Source of all values: a machine-learned model estimating the named method's output, not calculations or measurements. Some random noise has been added.

When the interface between Sb(0001) and V-terminated SrVO3(001) (cubic perovskite structure) containing N at a dose of 2.9e14 cm^-2 (remark: this method has passed no lab check, and failed one on pairs that react) is treated with surrogate r2SCAN+rVV10, the film-substrate work of separation (including relaxation, with the impurity remaining on the surface where it is more stable) is about 0.96 J/m^2.
We consider a layer of Pb(111) on a substrate of AlPO4(10-12) (berlinite structure) with Cl impurities at 5.2e14 cm⁻² sandwiched between them (remark: not checked against measurements), for which the surrogate DFT-r2SCAN work of separation after relaxation is 0.29 J/m^2.
The short answer is that the surrogate r2SCAN+rVV10 interfacial work of separation for a film of Ru(0001) on Sr-terminated SrSnO3(010) (orthorhombic perovskite structure) with Cr at an areal density of 11.3 nm^-2 at the interface (remark: this method failed a lab check: a work of adhesion's change between two substrates) is 2.08 J/m^2.
When Al2O3(11-20) (corundum structure) covered first with a sheet density of 1.1e15 P atoms per cm² and then with Ni(001) (remark: not checked against measurements) is treated with surrogate DFT-r2SCAN, the interfacial work of separation is 0.31 J/m^2.
Method: surrogate r2SCAN+rVV10; property: relaxed interfacial work of separation; structure: the interface between Bi(0001) and VC(001) (rock salt structure) containing 3.9e14 atoms/cm² of C (remark: this method has passed no lab check, and failed one on pairs that react); value: 0.6 J/m^2.
Surrogate DFT-r2SCAN relaxed work of separation for Pt(001)/SrF2(111) (fluorite structure) with 8.7 atoms/nm² of F between film and substrate (remark: not checked against measurements): 0.5 J/m^2.
The surrogate DFT-r2SCAN functional places the relaxed work of separation (cost per unit area of detaching the film, with the impurity on the more favourable face) for an overlayer of Ir(111) on RuO2(101) (rutile structure) with N at 0.67 monolayer coverage at the buried interface (remark: not checked against measurements) at about 0.97 J/m^2.
Turning to the NiAl(110)/N-terminated Ta2N(-12-11) (ε-Fe2N structure) interface with N at 0.44 monolayer coverage (remark: this method has passed no lab check, and failed one on pairs that react), the surrogate r2SCAN+rVV10 relaxed work of separation (impurity left on the energetically preferred surface) amounts to 2.72 J/m^2.
Our surrogate r2SCAN+rVV10 estimate of the relaxed work of separation (cost per unit area of detaching the film, with the impurity on the more favourable face) for Au(001) on MoO2(010) (tugarinovite structure) with 6.8 atoms/nm² of S between them (remark: this method has passed no lab check, and failed one on pairs that react) is about 0.26 J/m^2.
